# Properties predicted by machine learning for known or invented materials

We ran ML-r2SCAN on tetragonal Ag₂CuAsSe₄ (I4̄) and found that its −Re(ε)/Im(ε) at a wavelength of 633 nm is 0.0.